crystal  theory  remark  electron barrier [eV]
Pbam Y4C5(010) on P-3m1 HfS2(0001)  ML-r²SCAN+rVV10 with HSE06 band edges  this method failed a lab check  0.26
Ba₂SnS₄ (001) (I4/mmm) with a Ti₃InN (111) overlayer  ML-r²SCAN+rVV10 with HSE06 band edges  this method failed a lab check  -0.74
bismuth oxyfluoride (001) with a NbGa₃ (101) overlayer  ML-r²SCAN+rVV10 with HSE06 band edges  this method failed a lab check  0.47
lead zirconate (001) with a titanium trialuminide (001) overlayer  ML-r²SCAN+rVV10 with HSE06 band edges  this method failed a lab check  0.33
sodium oxide (110) with a chromium (111) overlayer, coincidence cell 4  ML-r²SCAN+rVV10 with HSE06 band edges  this method failed a lab check  0.19
monoclinic gallium oxide (100) with a Pt₃Si (110) overlayer  ML-r²SCAN+rVV10 with HSE06 band edges  this method failed a lab check  0.68
sodium telluride (111) with a hafnium nitride (100) overlayer  ML-r²SCAN+rVV10 with HSE06 band edges  this method failed a lab check  -0.08
magnesium germanide (111) with a Nb₂B₃ (010) overlayer  ML-r²SCAN+rVV10 with HSE06 band edges  this method failed a lab check  -0.08